# Properties predicted by machine learning (not calculations)

[ML-DFT-r2SCAN] a-SiO2/(V,Nb)Ox/a-HfO2 (V:Nb = 50:50 in the interlayer) (remark: a learned potential made the glass; this method failed a lab check; the HfO2 is largely crystalline): Vth change = -0.266 V
[ML-DFT-r2SCAN] amorphous SiO2/HfO2 with an oxide layer of 50% Be and 50% W, at 3.6×10¹⁴ cations/cm² (remark: a learned potential made the glass; this method failed a lab check; the HfO2 is largely crystalline): Vth change = 0.010 V
[ML-DFT-r2SCAN] stack with a mixed oxide of actinium (50%) and uranium (50%) between amorphous SiO2 and amorphous HfO2 at a coverage of 3.6×10¹⁴ cations/cm² (remark: a learned potential made the glass; this method failed a lab check; the HfO2 is largely crystalline): Vth change = -0.335 V
[ML-DFT-r2SCAN] a-SiO2/(Ta,U)Ox/a-HfO2 (Ta:U = 75:25 in the interlayer) (remark: a learned potential made the glass; this method failed a lab check; the HfO2 is largely crystalline): Vth change = -0.274 V
[ML-DFT-r2SCAN] a-SiO2/ThO_x/a-HfO2 (remark: a learned potential made the glass; this method failed a lab check; the HfO2 is largely crystalline): Vth change = -0.413 V
[ML-DFT-r2SCAN] a-SiO2/(Sc,Rb)Ox/a-HfO2 (Sc:Rb = 75:25 in the interlayer) (remark: a learned potential made the glass; this method failed a lab check; the HfO2 is largely crystalline): Vth change = -0.677 V
[ML-DFT-r2SCAN] a-SiO2/(Sr,Ce)Ox/a-HfO2 (Sr:Ce = 75:25 in the interlayer) (remark: a learned potential made the glass; this method failed a lab check; the HfO2 is largely crystalline): Vth change = -0.912 V
[ML-DFT-r2SCAN] a-SiO2/(La,Na)Ox/a-HfO2 (La:Na = 50:50 in the interlayer) (remark: a learned potential made the glass; this method failed a lab check; the HfO2 is largely crystalline): Vth change = -1.200 V
[ML-DFT-r2SCAN] a-SiO2/MoO_x/a-HfO2 (remark: a learned potential made the glass; this method failed a lab check; the HfO2 is largely crystalline): Vth change = -0.245 V
[ML-DFT-r2SCAN] amorphous SiO2/HfO2 with an oxide layer of 75% W and 25% Yb (remark: a learned potential made the glass; this method failed a lab check; the HfO2 is largely crystalline): Vth change = -0.144 V
[ML-DFT-r2SCAN] stack with a mixed oxide of gallium (50%) and scandium (50%) between amorphous SiO2 and amorphous HfO2 at a coverage of 10.9×10¹⁴ cations/cm² (remark: a learned potential made the glass; this method failed a lab check; the HfO2 is largely crystalline): Vth change = -0.034 V
[ML-DFT-r2SCAN] amorphous SiO2/HfO2 with an oxide layer of 75% P and 25% Ac (remark: a learned potential made the glass; this method failed a lab check; the HfO2 is largely crystalline): Vth change = -0.536 V